Estimated by a model fitted to DFT

At the surrogate HSE06 level, a complex of the Cu_i defect and P at a site normally held by C at nearest-neighbour separation in 4H-SiC (P63mc) (remark: shallow levels aren't counted) shows a transition level below conduction band (+2/0) of 1.01 eV.

According to estimated HSE06, an extra, interstitial Cu atom beside Mg substituting for Hf in polar orthorhombic HfO2 (remark: shallow levels aren't counted) has a depth of the +1/0 level below the CBM of 5.02 eV.